These calculated values have been blurred a little, so none is exact

4H-SiC, C interstitial as a nearest neighbour of P on the Si sublattice | approximate HSE06 | transition level above valence band (+1/0) 1.6 eV
monoclinic HfO2, Ti at a Hf site next to a F atom at an interstitial site | approximate HSE06 (remark: Ti_Hf–F_i can rearrange into a lower defect) | -2/-3 charge-state transition energy above the VBM 5.49 eV
diamond cubic Si, Pt_Si-S_Si complex | approximate HSE06 | thermodynamic +1/0 level above the valence band 0.52 eV
α-quartz SiO2 (space group P3221), substitutional zirconium on the silicon sublattice beside carbon at an oxygen site | approximate HSE06 (remark: C_O–Zr_Si(+3) has rearranged away from the named sites; C_O–Zr_Si(+3) may not be converged; C_O–Zr_Si(+2) may not be converged) | (+3/+2) level measured from the valence band maximum 0.64 eV
monoclinic ZrO2, Si on the Zr site | approximate HSE06 | +1/0 ionization level above the VBM 0.55 eV
α-Al2O3, Ga in place of one Al atom next to the Al vacancy | approximate HSE06 (remark: Ga_Al–v_Al(+2) can rearrange into a lower defect; Ga_Al–v_Al(+1) can rearrange into a lower defect; Ga_Al–v_Al can rearrange into a lower defect) | thermodynamic +2/+1 level above the valence band 0.03 eV
β-Ga2O3, C at a site normally held by O with the Li_Ga substitutional defect as its nearest neighbour | approximate HSE06 (remark: C_O–Li_Ga(-1) has rearranged away from the named sites) | thermodynamic charge transition level (+2/-1) from the valence band 3.16 eV
cubic Y2O3 (space group Ia-3), substitutional Ca on the Y site adjacent to the Hf_Y substitutional defect | approximate HSE06 | transition level above valence band (+1/0) 0.53 eV
wurtzite AlN, nearest-neighbor pair of zinc on the aluminum site and a carbon atom occupying a nitrogen site | approximate HSE06 (remark: C_N–Zn_Al(+3) has rearranged away from the named sites) | transition level above valence band (+3/0) 1.15 eV
wurtzite ZnO, complex of Ga substituting for Zn and N at an O site | approximate HSE06 | ε(+1/0) above the valence band maximum 0.75 eV
bulk hexagonal BN, N_B-O_N pair | approximate HSE06 | thermodynamic 0/-1 level above the valence band 4.49 eV
InGaZnO4 (space group P2/m), vacancy of Ga next to a vacancy of O, an ordered alloy | approximate HSE06 | 0/-1 level relative to the VBM 1.19 eV